crystal & space group & case & theory & remark & result \\
\hline
interface of Hg0.5625Mg0.4375S0.625Se0.375 with InxAl1−xAs (x = 0.25), pseudomorphic on InP(001) & - & - & ML-HSE06+SOC & this method failed a lab check & hole barrier from the first layer into the second -0.74 eV \\
CrO3Sr & No. 11 & Sr–Cr antisite pair, charge: 0 & ML-r2SCAN+U & - & energy to exchange two nearby atoms 4.57 eV \\